Surrogate-model predictions

Q: What does estimated r2SCAN give for Cu in interstitial configuration [0] in zinc-blende ZnTe?
A: The rate-limiting migration barrier is 0.3 eV.

Q: What does estimated r2SCAN give for vacancy-mediated Ga_C (V_C partner) in TaC (Fm-3m) (rock-salt)?
A: The rate-limiting migration barrier is 4.12 eV.

Task: estimate the surrogate r2SCAN result for Cu migration by the interstitial mechanism in Al2O3 (C2/m) (θ-phase, charge +2).
Answer: energy barrier for diffusion (excluding formation) 0.49 eV

Q: What does estimated HSE06 give for the Fe_Zn–V_Zn complex [-1] in ZnSe (F-43m) (zinc-blende)?
A: The migration barrier is 1.4 eV.

Task: estimate the ML-estimated r2SCAN result for interstitial Ta atoms in the -1 charge state in silicon.
Answer: migration energy 2.31 eV

Task: estimate the estimated r2SCAN result for germanium migration by the interstitial mechanism in BN (P63/mmc) (hexagonal, charge -2).
Answer: diffusion barrier 0.54 eV

Task: estimate the ML-r2SCAN result for P atom at an interstitial site with charge +5 in rock-salt MgO.
Answer: kinetic barrier to long-range diffusion 3.38 eV

Q: What does ML-r2SCAN give for Fe migration by the interstitial mechanism in HfO2 (Pca21) (polar orthorhombic, charge +2)?
A: The hopping barrier for long-range diffusion is 2.68 eV.

Q: What does ML-r2SCAN give for vanadium diffusing interstitially in Cu₂O (Pn3̄m) (cuprite, q = +2)?
A: The migration barrier is 0.58 eV.

Q: What does ML-predicted r2SCAN give for interstitial Cd diffusion in Y2O3 (Ia-3) (bixbyite, charge +2)?
A: The migration energy is 0.99 eV.

Q: What does surrogate r2SCAN give for Na interstitial [+1] in LiTaO3 (rhombohedral)?
A: The energy barrier for diffusion (excluding formation) is 1.56 eV.

Task: estimate the ML-predicted HSE06 result for interstitial Ru carrying total charge +4 in ZnO (P63mc) (wurtzite).
Answer: hopping barrier for long-range diffusion 1.6 eV

Q: What does estimated r2SCAN give for diffusing Ta interstitials in charge state +4 in GaP (F-43m) (zinc-blende)?
A: The migration energy is 2 eV.

Q: What does ML-estimated r2SCAN give for F interstitial in the +1 charge state in WSe2 (P63/mmc) (bulk 2H)?
A: The long-range migration barrier is 1.32 eV.

Q: What does ML-r2SCAN give for the +2 state of C interstitial in SnO2 (P42/mnm) (rutile)?
A: The hopping barrier for long-range diffusion is 1.17 eV.

Task: estimate the ML-estimated HSE06 result for migration of interstitial tantalum in Si3N4 (P63/m) (β-phase, charge +1).
Answer: energy barrier for diffusion (excluding formation) 0.98 eV